{"compound": "SrLuCuTe3", "space_group": "Cmcm", "system": "lutetium vacancy", "method": "ML-r2SCAN+rVV10 with HSE06 band edges", "remark": "further charges may be stable", "(0/-1) defect level above the top of the valence band [eV]": 0.0}
{"compound": "RbSrSiO3(OH)", "space_group": "P21", "method": "ML-r²SCAN", "estimated bandgap [eV]": 4.8}